According to ML-r2SCAN+rVV10, Pu2VAg6Br12Cl2 (C2/c) has a magnetisation of 0.176 T.

At the ML-r2SCAN+rVV10 level, LiPbPSe4 (Fmmm) shows an elastic constant (C33) of 56 GPa.

At the ML-r2SCAN+rVV10 level, HgZnTeS (R3m) shows a bulk over shear modulus of 3.05.

At the ML-DFT (r2SCAN) level, Sn3P4 (P-43m) shows a hole polaron mass of 0.56 m_e.